Machine-learning estimates, not calculations

When the Se_As-Coᵢ complex in cubic GaAs is calculated with estimated HSE06, the binding energy Eb for neutral pair from neutral constituents (positive = bound) is -0.11 eV.